Output of a DFT surrogate for materials that may not exist (not simulated directly):

Q: What does ML-DFT-r2SCAN give for cubic double perovskite Ba₂YIrO₆?
A: The ρλ is 37.2 ×10⁻¹⁶ Ω m².